These calculated values have been blurred a little, so none is exact

approximate HSE gives a complex of a C vacancy and S replacing C (VC–SC) in 4H-SiC a pairing energy for S$_{\mathrm{C}}^{2+}$ + V$_{\mathrm{C}}^{1+}$ -> (S$_{\mathrm{C}}$-V$_{\mathrm{C}}$)$^{3+}$ (> 0 is attractive) of -0.13 eV.

approximate HSE predicts that a complex of Cu in an interstitial position and N replacing O (Cu$_{\mathrm{i}}$–N$_{\mathrm{O}}$) in monoclinic HfO$_2$ has an ε(2+/1+) − E$_v$ of 1.32 eV.

approximate HSE gives a complex of H in an interstitial position and Fe replacing Ga (H$_{\mathrm{i}}$–Fe$_{\mathrm{Ga}}$) in beta-Ga$_2$O$_3$ in No. 12 a pairing energy for Fe$_{\mathrm{Ga}}^{1-}$ + H$_{\mathrm{i}}^{1+}$ -> (Fe$_{\mathrm{Ga}}$-H$_{\mathrm{i}}$)$^{0}$ (> 0 is attractive) of 0.51 eV.

approximate HSE predicts that Cd on Ga's site next to P on N's site in wurtzite GaN in P63mc (remark: Cd_Ga–P_N can rearrange into a lower defect) has a pairing energy for Cd$_{\mathrm{Ga}}^{1-}$ + P$_{\mathrm{N}}^{0}$ -> (Cd$_{\mathrm{Ga}}$-P$_{\mathrm{N}}$)$^{1-}$ (> 0 is attractive) of -0.02 eV.

approximate HSE predicts that a complex of Cl in an interstitial position and substitutional As (Cl$_{\mathrm{i}}$–As$_{\mathrm{Si}}$) in Si has an ε(2+/0) − E$_v$ of 0.37 eV.

approximate HSE gives a complex of H in an interstitial position and Zr replacing Al (H$_{\mathrm{i}}$–Zr$_{\mathrm{Al}}$) in AlN an acceptor ionization energy (0/1-) of 5.37 eV.

approximate HSE gives C on As's site next to interstitial Li in zinc-blende GaAs in F-43m a pairing energy for neutral defects (> 0 is attractive) of 1.99 eV.

approximate HSE gives W on Hf's site next to a vacancy of Zr in HfZrO4 in Pc (an ordered alloy) (remark: v_Zr can rearrange into a lower defect; a level of W_Hf–v_Zr may be missing) a pairing energy for W$_{\mathrm{Hf}}^{1+}$ + V$_{\mathrm{Zr}}^{4-}$ -> (W$_{\mathrm{Hf}}$-V$_{\mathrm{Zr}}$)$^{3-}$ (> 0 is attractive) of 1.48 eV.

approximate HSE predicts that a complex of a Zn vacancy and N replacing O (VZn–NO) in InGaZnO$_4$ in No. 10 (ordered alloy) (remark: N_O–v_Zn(-3) can rearrange into a lower defect; N_O–v_Zn can rearrange into a lower defect; at or just beyond a band edge in HSE06) has an E$_c$ − ε(2-/3-) of 0.07 eV.

approximate HSE gives B on Si's site next to B on Si's site in α-quartz SiO2 in P3221 (remark: the host may rearrange around B_Si–B_Si(0)) a pairing energy for neutral defects (> 0 is attractive) of 2.02 eV.

approximate HSE gives a complex of Zr replacing Al and Hf replacing Al (ZrAl–HfAl) in α-Al$_2$O$_3$ in No. 167 a pairing energy for Hf$_{\mathrm{Al}}^{0}$ + Zr$_{\mathrm{Al}}^{0}$ -> (Hf$_{\mathrm{Al}}$-Zr$_{\mathrm{Al}}$)$^{0}$ (> 0 is attractive) of 1.41 eV.

approximate r²SCAN predicts that In-vacancy-assisted migration of In-site Y in InP (q = -3) has a ΔE$_m$ for 3D migration of 1.9 eV.

approximate HSE predicts that W replacing Zr (WZr) in m-ZrO$_2$ has an ε(1+/0) − E$_v$ of 3.65 eV.

approximate HSE predicts that a complex of Zn replacing In and Mo replacing In (ZnIn–MoIn) in bixbyite In$_2$O$_3$ in No. 206 has a pairing energy for Mo$_{\mathrm{In}}^{2+}$ + Zn$_{\mathrm{In}}^{1-}$ -> (Mo$_{\mathrm{In}}$-Zn$_{\mathrm{In}}$)$^{1+}$ (> 0 is attractive) of 0.77 eV.

approximate HSE gives a complex of a Si vacancy and Ge replacing Si (VSi–GeSi) in beta-Si$_3$N$_4$ (remark: Ge_Si–v_Si can rearrange into a lower defect; v_Si can rearrange into a lower defect) a pairing energy for Ge$_{\mathrm{Si}}^{0}$ + V$_{\mathrm{Si}}^{1-}$ -> (Ge$_{\mathrm{Si}}$-V$_{\mathrm{Si}}$)$^{1-}$ (> 0 is attractive) of 0.02 eV.

approximate HSE predicts that a complex of Ge replacing La and F replacing O (GeLa–FO) in A-type La$_2$O$_3$ has an ε(2+/0) − E$_v$ of 3.02 eV.

approximate r²SCAN predicts that H migration by the interstitial mechanism in CdTe in F-43m (zinc-blende, charge -1) has a ΔE$_m$ for 3D migration of 0.64 eV.

approximate r²SCAN predicts that migration of the Li interstitial in zinc-blende ZnS (q = +1) has a ΔE$_m$ for 3D migration of 0.87 eV.

approximate HSE gives Zn on Cu's site next to a vacancy of Cu in Cu2O in Pn-3m (remark: the host may rearrange around v_Cu(0)) a pairing energy for neutral defects (> 0 is attractive) of 2.52 eV.

approximate HSE gives F on O's site next to Si on Y's site in cubic Y2O3 in Ia-3 a pairing energy for neutral defects (> 0 is attractive) of 2.03 eV.

approximate HSE predicts that O on C's site in C in Fd-3m has an acceptor ionization energy (0/1-) of 4.11 eV.